Estimated by a model fitted to DFT

Within ML-HSE06, the Be-on-Si substitution as a nearest neighbour of one In atom in place of a host C atom in 4H-SiC (remark: shallow levels aren't counted) is found to have a +1/0 thermodynamic level below the CBM of 2.45 eV.